Within ML-r2SCAN meta-GGA, the (110) surface plane of cubic Mg2IrZn [Fm-3m] is found to have a surface energy of 1.1 J m⁻².

Within ML-r2SCAN+U on a learned potential's paths, migration of the F interstitial in orthorhombic BaZnF4 [Cmc21] (ion charge: -1, path: the easiest) is found to have an E_m of 0.2 eV.

Within ML-HSE06 hybrid DFT, monoclinic Na5Ag3Ti4O12 [C2/m] is found to have a predicted band-gap energy of 3.2 eV.

Within ML-r2SCAN with HSE06's shift, amorphous N75W25 oxynitride with 28% N (remark: a learned potential made the glass; this method failed a lab check) is found to have a predicted optical gap E_opt from Tauc extrapolation of 3.6 eV.

tetragonal SrPtPd2Ge [I4mm] was studied in ML-r2SCAN meta-GGA, where its G equals 39 GPa.

tetragonal WMnPd14 [P4/mmm] was studied in ML-r2SCAN meta-GGA, where its G equals 66 GPa.

monoclinic Ta6Hf3Re [P21/m] was studied in ML-r2SCAN meta-GGA, where its K_0 equals 175 GPa.

Within ML-r2SCAN+rVV10 with HSE06 band edges, I4/mmm In(110) on I4/mmm Ca4Sb2O(001) (remark: this method failed a lab check) is found to have a Φ_Bn of 0.7 eV.

Within ML-r2SCAN meta-GGA, orthorhombic Zr7SiNi3HgSb6 [Cmcm] is found to have an unscreened plasma frequency of 2.1 eV.

hexagonal YCoSn [P-62m] was studied in ML-r2SCAN meta-GGA, where its resistivity ρ at 300 K equals 90 uOhm cm.

rhombohedral La3MgAl8 [R3m] was studied in ML-r2SCAN meta-GGA, where its K_0 equals 68 GPa.

Os (0001)/TiO2-terminated cubic perovskite-structured SrTiO3 (001) was studied in ML-r2SCAN+rVV10 (remark: this method failed a lab check), where its ideal work of separation equals 1.8 J m⁻².

The Li_N + N_Li antisite pair in tetragonal YLi2N2 [I4/mmm] (charge: 0) was studied in ML-r2SCAN meta-GGA, where its defect formation energy E_form of a closely spaced antisite pair equals 2.7 eV.

Within ML-r2SCAN meta-GGA, a dilute Ni solute in Au [Fm-3m] is found to have an impurity solution energy relative to its pure element of 0.5 eV.

Within ML-HSE06 hybrid DFT, the (010) surface plane of orthorhombic SrCa3Th2O8 [Pbam] (from the bulk band edges) is found to have a VBM depth below vacuum of 5.0 eV.

Within ML-r2SCAN+rVV10, N17H18S2 [P21] is found to have an effective mass of electrons of 13 m₀.

Within ML-r2SCAN+rVV10 with HSE06 band edges, the Cs vacancy in tetragonal Cs2Al2Si8Te15S5 [I-4] (in the growth that favours it most) (remark: further charges may be stable) is found to have a defect formation energy at mid-gap of 0.7 eV.

Within ML-r2SCAN meta-GGA, a largely disordered ReTl gate on amorphous Al2O3 (remark: a learned potential made the glass; this method failed a lab check) is found to have an effective work function (EWF) of 4.0 eV.

the PbZrO3–BaxSr1−xTiO3 (x = 0.5) heterointerface, pseudomorphic on Sr0.5Pb0.5ZrO3(001) was studied in an ML model of a dielectric-dependent hybrid+SOC (remark: this method failed a lab check), where its band offset VBM(PbZrO3) − VBM(Ba0.5Sr0.5TiO3) equals 0.4 eV.

Within ML-r2SCAN+rVV10, the (116) surface of BaPt2As [I-42d] is found to have an electron work function of 3.4 eV.

Within ML-r2SCAN+rVV10, Cs10LaAg3Br16 [P-1] is found to have a hole effective mass m_h* of 11 m₀.

Within ML-r2SCAN+rVV10, orthorhombic ScZr5BeSb [Immm] is found to have an E_form of -0.3 eV atom⁻¹.

amorphous B0.6Si0.4O1.03N0.44 deposited on 1L-MoS2 was studied in ML-r2SCAN with hybrid band edges (remark: a learned potential made the glass; this method failed a lab check), where its CBO (B0.6Si0.4O1.03N0.44 relative to MoS2) equals 3.1 eV.

Ti alloyed with S (T = 750 K) was studied in ML-r2SCAN meta-GGA, where its free energy of grain boundary segregation equals -0.5 eV.